# Values estimated by a neural network for materials that may not exist

With ML-r2SCAN+rVV10, we obtain for the (131) surface of CsTlGa2S3 (P2/m) a VBM depth below vacuum of 4.42 eV.
Calculations on ThNi2(0001) deposited on NbAu2(10-11) with ML-r2SCAN+rVV10 (remark: this method failed a lab check) yield a W_sep of 3.79 J/m².
Calculations on ZrB12(100) deposited on RbHoSe2(10-14) with ML-r2SCAN+rVV10 (remark: this method failed a lab check) yield a W_sep of 1.00 J/m².
Calculations on the Cd0.75Mg0.25S0.4375Se0.5625–Hg0.0625Zn0.375Mg0.5625Se0.8125Te0.1875 heterointerface, (001) orientation, at the in-plane lattice constant of InP with ML-HSE06 + SOC (remark: this method failed a lab check) yield a conduction band offset Ec(Hg0.0625Zn0.375Mg0.5625Se0.8125Te0.1875) − Ec(Cd0.75Mg0.25S0.4375Se0.5625) of 0.56 eV.